## VB(111)/Cr(110) interface
ML-r2SCAN+rVV10 results
remark: this method failed a lab check
ideal work of separation (W$_{sep}$): 4.81 J/m^2

## MoC(10$\bar{1}$0)/Co(0001) interface
ML-r2SCAN+rVV10 results
remark: this method failed a lab check
ideal work of separation (W$_{sep}$): 4.81 J/m^2

## Ti$_5$Si$_3$(10$\bar{1}$0)/Re(0001) interface
ML-r2SCAN+rVV10 results
remark: this method failed a lab check
ideal work of separation (W$_{sep}$): 4.72 J/m^2

## BaWO$_4$(101)/RuAl(110) interface
ML-r2SCAN+rVV10 results
remark: this method failed a lab check
ideal work of separation (W$_{sep}$): 0.57 J/m^2

## Al-terminated V$_2$AlC(0001)/Bi(0001) interface
ML-r2SCAN+rVV10 results
remark: this method failed a lab check
ideal work of separation (W$_{sep}$): 0.83 J/m^2

## MoO$_2$(100)/CuZn(110) interface
ML-r2SCAN+rVV10 results
remark: this method failed a lab check
ideal work of separation (W$_{sep}$): 1.25 J/m^2

## Mo(110) on NiSi2(111) (fluorite structure)
ML-r2SCAN+rVV10 results
remark: this method failed a lab check
ideal work of separation (W$_{sep}$): 3.90 J/m^2

## B-terminated NbB$_2$(0001)/Rh(111) interface
ML-r2SCAN+rVV10 results
remark: this method failed a lab check
ideal work of separation (W$_{sep}$): 4.72 J/m^2